Machine-learning estimates, not calculations

According to ML-estimated r2SCAN+rVV10, NbPd3(101) on a Tc(0001) substrate has an interface separation energy of 4.98 J/m².
According to ML-estimated r2SCAN+rVV10, Pca21 ZrO2(100) on P4/mmm K2PdCl4(001) has an interface separation energy of 0.26 J/m².
According to ML-estimated r2SCAN+rVV10, BaTiF6(11-20) on a NaI(100) substrate has an interface separation energy of 0.22 J/m².
At the ML-estimated r2SCAN+rVV10 level, Ba3SnO(111) on a LiGa(111) substrate shows an interface separation energy of 1.11 J/m².
At the ML-estimated r2SCAN+rVV10 level, LiPd(0001) on a HfSi(001) substrate shows an interface separation energy of 3.58 J/m².
According to ML-estimated r2SCAN+rVV10, Fm-3m Al(110) on P4/mbm V3B2(100) has an interface separation energy of 4.08 J/m².
According to ML-estimated r2SCAN+rVV10, MgSiAs2(100) on a CaH2(001) substrate has an interface separation energy of 1.51 J/m².
According to ML-estimated r2SCAN+rVV10, Nb(110) on a Nb4N5(100) substrate has an interface separation energy of 3.8 J/m².